Rough figures, taken from calculations and perturbed at random.

We report the approximate HSE06 donor ionization energy (+1/0) for a lithium–tin defect pair (Li_{Zn}–Sn_{Zn}) in ZnO (remark: at or just beyond a band edge in HSE06) as about -0.36 eV.
The entry for a carbon–sodium defect pair (C_{Si}–Naᵢ) in Si (remark: the host may rearrange around C_Si–Na_i(0)) records the approximate HSE06 metastable (+1/0) charge transition level above the VBM as about 1.0 eV.
For a Ti₂AlC/ZnO(10-10) stack (remark: this method failed its lab check), we find the approximate r2SCAN with HSE06 band edges electron Schottky barrier to be about -0.46 eV.
Approximate HSE06 puts the barrier to migration along, but not necessarily only along, [1 0 0] for migration of the indium interstitial in zinc blende BAs (+1 charge state) (remark: In r2SCAN another form that isn't compact lies up to 0.4 eV below the one that the barrier counts from) at about 2.38 eV.
For the lowest energy found relative to the nearest-neighbour configuration for defects 4.4 Å apart in charge state +3 of sulfur replacing carbon next to vanadium replacing silicon in 4H-SiC, approximate r2SCAN yields 0.71 eV.
We report the approximate r2SCAN (VASP, relaxed) change in electron Schottky barrier height for indium replacing silicon at site 4 (surrounded by 2 Hf and 4 Si) in atomic plane 2 of sample 3 of an amorphous Hf₀.₅₀Si₀.₅₀ contact on silicon as -0.1 eV.
The table lists the approximate r2SCAN energy barrier for migration within the (0 0 1) plane for vacancy-assisted diffusion of substitutional sulfur on oxygen sites in hexagonal La₂O₃ (neutral) (remark: At the highest saddle the closed shell isn't the lowest electronic state; In r2SCAN a state with 2 unpaired electrons is lower at the lowest form or the saddle, and no path was calculated in it) as 3.15 eV.
